# Learned estimates of DFT results for real and hypothetical materials (not calculations)

formula, space group, method, estimated bandgap energy [eV]
triclinic Ti7W6Se30, P1, ML-r2SCAN+U, 0.16
tetragonal Li2HgGeTe4, I-4, ML-r2SCAN+rVV10, 1.17
In4Ga3Ni4PdAu4, F-43m, ML-DFT (r2SCAN), 0.00
tetragonal Ba2MnZnNi3Sn3, P-4, ML-DFT (r2SCAN), 0.00
Y3ScCr6, P21/m, ML-DFT (r2SCAN), 0.00
Sc3MgCo4, Im-3m, ML-DFT (r2SCAN), 0.00
hexagonal CrBrF2, P6_3/mmc, ML-DFT (r2SCAN), 1.94
rhombohedral Ca2La2O5, R3m, ML-r2SCAN+rVV10, 3.73